Calculated results with some random noise added

crystal; symmetry; system; functional; remark; result
quartz (SiO2); P3221; nearest-neighbour configuration of Ge occupying one Si site and a single K interstitial; approximate HSE06; "the host may rearrange around Ge_Si–K_i(-1); the host may rearrange around K_i(-1)"; pair binding energy for a Fermi level at the conduction band's bottom 1.97 eV
monoclinic HfO2; P21/c; F_O-Nb_Hf complex; approximate HSE06; -; E_B (neutral) 1.36 eV